Read every value below as a machine-learned estimate of what the stated method would give, not as a calculation or measurement. Some random noise has been added.

Here the complex binding energy for neutral defects (energy released on pairing) for H on O's site next to Mn on Mg's site in MgO (Fm-3m) is given by ML-estimated hybrid DFT (HSE06) as about 4.4 eV.
For a B atom occupying a Ga lattice site next to a Ta atom occupying a Ga lattice site in gallium(III) antimonide, the pair binding energy (neutral pair from neutral constituents, positive if bound) at the ML-estimated hybrid DFT (HSE06) level of theory is 0.02 eV.
For a system consisting of Ba on C's site next to interstitial C in C (Fd-3m), the ML-estimated hybrid DFT (HSE06) association energy (neutral defects, energy cost of separating the pair) is 3.1 eV.
Entry for the vacancy-copper pair (V_Y–Cu_i) in cubic Y2O3: ML-estimated hybrid DFT (HSE06) complex binding energy for neutral defects (> 0 is attractive) = 6.5 eV.
At the ML-estimated hybrid DFT (HSE06) level, the defect binding energy (pair and separate parts all uncharged, positive means bound) for the Au_Mo substitutional defect next to a single zinc atom replacing Mo in 1L MoSe$_2$ is 1.1 eV.
The short answer is that the ML-estimated hybrid DFT (HSE06) pairing energy (positive if bound) for neutral pair from neutral constituents for interstitial Mo next to interstitial S in rutile SnO2 (P42/mnm) is 2.3 eV.
Within ML-estimated hybrid DFT (HSE06), the pairwise binding energy for a single tungsten atom replacing Te and the chlorine adatom side by side in 1L MoTe$_2$ (remark: all defects neutral) comes to about 3.5 eV.
Based on ML-estimated hybrid DFT (HSE06), the association energy for neutral pair from neutral constituents (energy released on pairing) for a B substitutional on Hf paired with a P substitutional on O (B_Hf–P_O) in m-HfO₂ is estimated at about 3.2 eV.
We report the ML-estimated hybrid DFT (HSE06) binding energy E_b for neutral defects (positive if bound) for interstitial Li next to interstitial Pt in 4H-SiC (P63mc) as about 2.0 eV.
Here the pairing energy for neutral defects (energy released on pairing) for the Mn–C complex (Mnᵢ–C_N) in sinoite (disilicon dinitride oxide) is given by ML-estimated hybrid DFT (HSE06) as about 5.0 eV.
When Li on Zn's site next to interstitial Cl in wurtzite ZnO (P63mc) is treated with ML-estimated hybrid DFT (HSE06), the complex binding energy (neutral pair from neutral constituents, > 0 is attractive) is 1.46 eV.
The ML-estimated hybrid DFT (HSE06) value of the binding energy (positive if they attract) (between neutral defects) for the Si–Te complex (Si_O–Te_O) in θ-alumina (C2/m) is about -0.5 eV.
With ML-estimated hybrid DFT (HSE06), the pair binding energy (neutral charge states, negative if unbound) for the first-neighbour pair formed by tin occupying one Te site and vanadium on the Te sublattice in 1L MoTe$_2$ is about 0.7 eV.
The predicted binding energy E<sub>b</sub> (energy released on pairing) for neutral pair from neutral constituents for the Cr<sub>i</sub>-V<sub>O</sub> complex in alpha-quartz SiO<sub>2</sub>, using ML-estimated hybrid DFT (HSE06), is 3.03 eV.
For reference, the ML-estimated hybrid DFT (HSE06) neutral-pair binding energy (positive when the pair is more stable than its separate neutral parts) for the H_Se substitutional defect and substitutional ruthenium on the W site on neighbouring sites in 1L WSe$_2$ is 1.48 eV.
The Eb for neutral pair from neutral constituents (energy released on pairing) that ML-estimated hybrid DFT (HSE06) assigns to the Cu-Al pair (Cu_Cd–Al_Cd) in cadmium telluride is 1.4 eV.
Next is the F–N complex (F_P–N_P) in zinc-blende GaP (#216), where ML-estimated hybrid DFT (HSE06) puts the binding energy of the complex (energy cost of separating the pair) for neutral defects at 0.44 eV.
The ML-estimated hybrid DFT (HSE06) prediction for the Eb for neutral defects (> 0 is attractive) of P on As's site next to Si on B's site in cubic BAs (F-43m) is 1.0 eV.
